| formula | symmetry | method | predicted VBM–CBM gap [eV] |
|---|---|---|---|
| SnTeS | P2<sub>1</sub>/c | ML-r²SCAN | 1.25 |
| lutetium bismuth iridium oxide (Lu<sub>16</sub>Bi<sub>15</sub>IrO<sub>48</sub>) | R3 | ML-r²SCAN | 2.11 |
| Nb<sub>2</sub>AsP<sub>2</sub>Cl<sub>25</sub> | R-3m | ML-r2SCAN+rVV10 | 2.32 |
| Cs<sub>6</sub>SF<sub>4</sub> | Cmcm | ML-r2SCAN+rVV10 | 2.32 |